compound	symmetry	method	result
Sc$_3$Cu$_4$P$_4$	Immm, No. 71	ML-r2SCAN	r2SCAN plasma frequency 3.1 eV
SiTi3Fe8	R3m	ML-r2SCAN	Drude plasma energy ħΩ_p 3.0 eV
WPtSi4	Cmce	ML-r2SCAN	Drude plasma energy ħΩ_p 2.6 eV
MnAuSe2	R-3m	ML-r2SCAN+rVV10	Drude plasma energy ħΩ_p 2.2 eV
NiSbO$_2$	R$\bar{3}$m, No. 166	ML-r2SCAN+U	Drude plasma energy ħΩ_p 6.0 eV
Sr$_5$GeP$_2$	P6$_3$/mmc, No. 194	ML-r2SCAN	Drude plasma energy ħΩ_p 0.5 eV
Hf$_3$Rh$_2$CuSiIn$_2$	Amm2, No. 38	ML-r2SCAN	Drude plasma energy ħΩ_p 2.8 eV
Ba2RhH6	I4/mmm	ML-r2SCAN	Drude plasma energy ħΩ_p 2.8 eV
La$_3$Ir$_4$Ge$_4$	I$\bar{4}$3m, No. 217	ML-r2SCAN	Drude plasma energy ħΩ_p 2.0 eV
Hf$_{18}$Zr$_3$Ta$_2$Nb$_{12}$In$_5$	Pm, No. 6	ML-r2SCAN	Drude plasma energy ħΩ_p 2.6 eV
NbW$_2$	Fmmm, No. 69	ML-r2SCAN	Drude plasma energy ħΩ_p 7.4 eV
V12Ga3Ag	Pmmm	ML-r2SCAN	Drude plasma energy ħΩ_p 1.8 eV